(ZrO2)0.77(SiO2)0.21(BaO)0.02 glass / ML-r2SCAN with HSE06's shift (remark: a learned potential made the glass; this method failed a lab check) / predicted Tauc gap energy ET: 5.26 eV
Zr0.86La0.14O0.772N0.772 glass / ML-r2SCAN with HSE06's shift (remark: a learned potential made the glass; this method failed a lab check) / predicted Tauc gap energy ET: 2.98 eV
amorphous Si40S34Se26 / ML-r2SCAN with HSE06's shift (remark: a learned potential made the glass; this method failed a lab check) / predicted Tauc gap energy ET: 2.70 eV
amorphous Bi31Ti28Mg21Hf20 oxide / ML-r2SCAN with HSE06's shift (remark: a learned potential made the glass; this method failed a lab check) / predicted Tauc gap energy ET: 3.81 eV
Zr53Sb9Se38 glass / ML-r2SCAN with HSE06's shift (remark: a learned potential made the glass; this method failed a lab check) / predicted Tauc gap energy ET: 2.37 eV
(CaO)0.585(SiO2)0.351(Al2O3)0.064 glass / ML-r2SCAN with HSE06's shift (remark: a learned potential made the glass; this method failed a lab check) / predicted Tauc gap energy ET: 5.91 eV
B0.6Al0.4O0.766N0.49 glass / ML-r2SCAN with HSE06's shift (remark: a learned potential made the glass; this method failed a lab check) / predicted Tauc gap energy ET: 5.12 eV
amorphous Te59Ba41 oxide / ML-r2SCAN with HSE06's shift (remark: a learned potential made the glass; this method failed a lab check) / predicted Tauc gap energy ET: 3.81 eV
(Ta2O5)0.509(Al2O3)0.343(MgO)0.148 glass / ML-r2SCAN with HSE06's shift (remark: a learned potential made the glass; this method failed a lab check) / predicted Tauc gap energy ET: 4.88 eV
amorphous Y29B27Si24Ta20 oxide / ML-r2SCAN with HSE06's shift (remark: a learned potential made the glass; this method failed a lab check) / predicted Tauc gap energy ET: 5.33 eV
(B2O3)0.61(Lu2O3)0.39 glass / ML-r2SCAN with HSE06's shift (remark: a learned potential made the glass; this method failed a lab check) / predicted Tauc gap energy ET: 6.46 eV
(La2O3)0.429(SiO2)0.4(PbO)0.171 glass / ML-r2SCAN with HSE06's shift (remark: a learned potential made the glass; this method failed a lab check) / predicted Tauc gap energy ET: 4.21 eV